compound  symmetry  system  functional  remark  result
In0.0625Al0.9375P/Hg0.0625Zn0.9375S0.8125Te0.1875 on ZnSe(001)  -  -  ML-HSE06 + SOC  this method failed a lab check  conduction-band offset (Hg0.0625Zn0.9375S0.8125Te0.1875 minus In0.0625Al0.9375P) 0.17 eV
CsNbBr6  F-43m  -  ML-HSE06  -  predicted energy band gap 2.29 eV
Hf2I2N  P-3c1  -  ML-r2SCAN  -  room-temperature resistivity 69 uOhm cm
(211)-oriented Ir7Ni surface  Fm-3m  -  ML-r2SCAN  -  workfunction 5.11 eV
Pd  Fm-3m  dilute limit of Ni doping  ML-r2SCAN  -  ΔH_sol (elemental solute reference) 0.03 eV
NdSb2TiNbO9  P21  -  ML-r2SCAN  -  formation energy -2.64 eV per atom
(001)-oriented Mn2N3Ti3 surface  I4/mmm  -  ML-RPBE  -  CO adsorption energy (RPBE) -0.71 eV
Ba5SSe4  Immm  Ba_{i}, in the growth that favours it most  ML-r²SCAN+rVV10 with HSE06 band edges  further charges may be stable  ΔH_f (E_F = E_VBM + E_g/2) 1.25 eV
Y0.5Bi0.5ScO3/potassium tantalate heterojunction, pseudomorphic on GdScO3(001)  -  -  an ML model of a dielectric-dependent hybrid + SOC  this method failed a lab check  conduction-band offset (KTaO3 minus Y0.5Bi0.5ScO3) -1.42 eV
K5Na2LiSi8  P21  -  ML-r2SCAN  -  predicted energy band gap 1.77 eV
a-Zr0.6Al0.4O1.8/indium arsenide gate stack  -  -  ML-r²SCAN with hybrid band edges  a learned potential made the glass; this method failed a lab check  electron injection barrier 3.21 eV
SrLaGaS4  Pmmn  at 300 K  ML-r2SCAN  -  k_L (no isotope scattering) 1.55 W m⁻¹ K⁻¹
Fe4Ni3Si  Immm  (001) surface  ML-r2SCAN  -  workfunction 4.60 eV
HfO4Zr  P-1  -  ML-r²SCAN+D4  -  static dielectric constant 18.7
(001)-oriented Ca2LaO6Sb surface  P21/c  from the bulk band edges  ML-HSE06  -  ionization potential 5.70 eV
Bi2Te3  P21/m  -  ML-r²SCAN+rVV10  -  m_e* 0.223 m0
aluminum(111)–calcium titanate (001) interface  -  -  ML-r²SCAN+rVV10 with HSE06 band edges  -  electron Schottky barrier 0.02 eV
Fm-3m LaBi(100) on Fm-3m BaO(100)  -  -  ML-r²SCAN+rVV10 with HSE06 band edges  this method failed a lab check  electron Schottky barrier 0.37 eV
Bi6O12Se  R-3  B_{O}  ML-r²SCAN with HSE06 band edges  further charges may be stable  (0/-) thermodynamic transition level above the valence band edge 2.12 eV
BaCl4Sr  P4/mmm  -  ML-r²SCAN+rVV10  -  formation energy -2.92 eV per atom
InSe2Ta3  P4/mmm  -  ML-HSE06+D3  -  formation energy -0.39 eV per atom
TaMoN on aluminum nitride (000-1)  -  -  ML-r²SCAN with HSE06 band edges  this method failed a lab check  electron Schottky barrier 2.26 eV
amorphous 48ZnO-37GeO2-15SnO2 (mol%)  -  -  ML-r²SCAN+rVV10  a learned potential made the glass  formation energy -1.68 eV per atom
Ti3VIn2  P-3m1  -  ML-r2SCAN  -  bulk modulus K 107 GPa